ML estimates for possibly hypothetical materials (not first-principles results):

ML-HSE06 gives Na3Li21Rh8F48 (C2/m, no. 12) an estimated bandgap of 3.8 eV.

ML-HSE06 gives ZnCdH12C20N20O12 (P-1) an estimated bandgap of 3.8 eV.